Output of a DFT surrogate for real and hypothetical materials (not first-principles results).

ML-r2SCAN+U run on MnFeTlO4 (P4122, #91) finished: hole mass (in the ab plane) = 3.2 m_e
ML-r2SCAN meta-GGA run on La2Y5Ga2Pd8 (Pm, #6) finished: cohesive energy = 4.83 eV/atom